Machine-learning estimates, not calculations

4H-SiC in P63mc, 1NN complex of an extra Ni atom between lattice sites with the Al-on-Si substitution / estimated HSE06 (remark: shallow levels aren't counted) / energy of the 0/-1 transition above the valence band top 1.7 eV